Estimated by a model fitted to DFT

orthorhombic Mo2C (101) on a stannite Cu2CdGeTe4 (103) substrate; ML-predicted r2SCAN+rVV10 (remark: this method failed a lab check: work of separation); work of separation: 2.51 J/m²
cubic LaMg (110) on a fcc Ag (100) substrate; ML-predicted r2SCAN+rVV10; work of separation: 2.07 J/m²